monoclinic CuSbNbO$_5$ (space group P2$_1$)
functional: ML-hybrid DFT (HSE06)
remark: without LO-TO splitting
maximum zone-center phonon frequency (no LO-TO splitting): 889 cm-1

ML WSe$_2$ on a CoSi$_2$(110) electrode
functional: ML-r2SCAN+rVV10
work of separation without relaxation: 0.5 J m⁻²

YInTe3 (space group Ama2)
functional: ML-r2SCAN and r2SCAN+rVV10
high-frequency dielectric constant: 7.7

monolayer MoSSe (Se side down) on RuAl(110)
functional: ML-r2SCAN+rVV10
work of separation without relaxation: 1.3 J m⁻²

monoclinic ZnN$_2$O$_6$(010) slab (space group C2/c), from the bulk band edges
functional: ML-hybrid DFT (HSE06)
ionization energy: 9.8 eV

monoclinic SiAs(10$\bar{1}$) slab (space group C2/m)
functional: ML-DFT (r2SCAN)
ionization energy: 5.4 eV

Sb2SiS6 (space group P-1), (110) surface, from the bulk band edges
functional: ML-hybrid DFT (HSE06)
ionization energy: 6.3 eV

amorphous 51Nb$_2$O$_5$·38Bi$_2$O$_3$·11Ta$_2$O$_5$
functional: ML-r2SCAN+rVV10
remark: a learned potential made the glass
elastic modulus: 62 GPa

C12H17N4O6Co (space group Pmn21)
functional: ML-hybrid DFT (HSE06)
predicted E$_g$: 4.2 eV

ScB12 on BAs(110)
functional: ML-DFT (r2SCAN)
interfacial energy: 1.7 J m⁻²

amorphous Y41Hf25Al21Ni13 oxide
functional: ML-r2SCAN+rVV10
remark: a learned potential made the glass
elastic modulus: 127 GPa

orthorhombic YMg$_2$Sc$_4$Si$_2$O$_2$(001) slab (space group Imma)
functional: ML-DFT (r2SCAN)
surface energy per unit area: 1.0 J m⁻²

amorphous SiO$_2$/HfO$_2$ with a mixed-oxide dipole layer (50% P, 50% Nb)
functional: ML-DFT (r2SCAN)
remark: a learned potential made the glass; this method failed a lab check; the HfO2 is largely crystalline
ΔV$_{th}$: -0.39 V

amorphous 80.7TiO$_2$·13.6Ga$_2$O$_3$·5.7WO$_3$
functional: ML-r2SCAN+rVV10
remark: a learned potential made the glass
elastic modulus: 112 GPa

RbTcF5 (space group C2/c), (331) surface, from the bulk band edges
functional: ML-DFT (r2SCAN)
ionization energy: 6.6 eV

orthorhombic K$_7$LaMo$_{24}$Se$_{24}$ (space group Amm2)
functional: ML-hybrid DFT (HSE06)
predicted E$_g$: 0.0 eV

tetragonal CaY$_2$Zr$_2$Ag$_3$Au (space group P4/mmm)
functional: ML-DFT (r2SCAN)
Drude plasma frequency: 3.3 eV

rhombohedral Zn$_4$H$_2$SCl$_4$ (space group R$\bar{3}$)
functional: ML-r2SCAN+rVV10
effective mass of holes: 4 m₀

monoclinic YNbO$_4$ (space group C2/c), Nb-on-Y antisite defect (NbY)
functional: ML-DD-RSH-CAM
remark: further charges may be stable
acceptor level (0/-1) above E$_v$: 5.4 eV

amorphous 46GeO$_2$·41ZnO·13TiO$_2$
functional: ML-r2SCAN+rVV10
remark: a learned potential made the glass
volumetric mass density: 4.7 g/cc

monoclinic RbEu(SeO$_4$)$_2$ (space group C2/m), neutral O vacancy (VO), O-rich chemical potentials
functional: ML-DFT (r2SCAN)
defect formation energy: 0.8 eV

cubic Na$_7$MgAu$_4$Ge$_3$Si(211) slab (space group P$\bar{4}$3m)
functional: ML-r2SCAN+rVV10
surface energy per unit area: 0.6 J m⁻²

amorphous Hf$_{0.72}$Zr$_{0.22}$Al$_{0.06}$O$_{0.75}$N$_{0.813}$
functional: ML-r2SCAN+rVV10
remark: a learned potential made the glass
energy of formation ΔE$_f$: -2.6 eV/atom

monoclinic Cs$_2$YBiTe$_4$(111) slab (space group P2/m)
functional: ML-r2SCAN+rVV10
ionization energy: 4.5 eV